crystal, space group, method, remark, result
PtSi(100) deposited on La2O2Se(0001), -, ML-r2SCAN+rVV10 with HSE06 band edges, this method failed a lab check, n-type Schottky barrier 1.32 eV
InAlP2(001) with a Pt2Ga3 overlayer, -, ML-r2SCAN, -, γ_int 0.78 J/m2
La3IrAs3 (021) surface, Cmcm, ML-r2SCAN, -, surface energy 0.83 J/m2
BaInF5, Pmc21, ML-r2SCAN and HSE06, -, optical permittivity ε_opt 2.33